Machine-learning estimates, not calculations

## TmTl(100)/Pd₄S(110) junction
surrogate r²SCAN+rVV10 results
work of separation: 4.3 J/m²

## Cmcm HfGe2(010) on Fm-3m NiSi2(110)
surrogate r²SCAN+rVV10 results
work of separation: 2.7 J/m²

## P-6m2 NbN(10-12) on P42/mnm V8N(100)
surrogate r²SCAN+rVV10 results
work of separation: 5.1 J/m²

## Fd-3m YIr2(110) on Imma Zn2SnO4(010) [spinel (110)]
surrogate r²SCAN+rVV10 results
remark: this method failed a lab check: work of separation
work of separation: 3.7 J/m²

## Ir(001) on Al-ended Ti2AlN(0001) (211 MAX structure)
surrogate r²SCAN+rVV10 results
remark: this method has passed no lab check, and failed one on pairs that react
work of separation: 5.7 J/m²

## LaInO₃(100)/SiGe(110) junction
surrogate r²SCAN+rVV10 results
work of separation: 1.9 J/m²

## Fm-3m ScSb(100) on I4/mmm In(101)
surrogate r²SCAN+rVV10 results
work of separation: 0.8 J/m²

## AlP(110)/LaScO₃(100) junction
surrogate r²SCAN+rVV10 results
work of separation: 2 J/m²

## CoPt(100)/TbHg(110) junction
surrogate r²SCAN+rVV10 results
work of separation: 3.9 J/m²

## Au(111)/Si(110) junction
surrogate r²SCAN+rVV10 results
remark: this method failed a lab check: work of separation
work of separation: 2.5 J/m²

## Ca(100)/SrS(100) junction
surrogate r²SCAN+rVV10 results
remark: this method failed a lab check: work of separation
work of separation: 0.5 J/m²

## PrH₂(110)/Mg(0001) junction
surrogate r²SCAN+rVV10 results
work of separation: 1.1 J/m²